Surrogate-model predictions

ML-estimated hybrid DFT (HSE06) gives Si on Hf's site next to interstitial C in monoclinic HfO2 (space group P21/c) an Eb (neutral pair from neutral constituents, energy released on pairing) of 2.19 eV.